# Surrogate-model predictions (not first-principles results)

We ran ML-HSE06 on Sr7Fe4Co2SbO21 (P-42m) and found that its estimated band gap is 0.00 eV.